# Values estimated by a neural network for known or invented materials (not simulated directly)

With ML-r2SCAN+rVV10 with HSE06 band edges, we obtain for GeO (001) [P4/nmm] contacted by cubic NbN (100) (remark: this method failed a lab check) a Schottky barrier to the conduction band of -0.2 eV.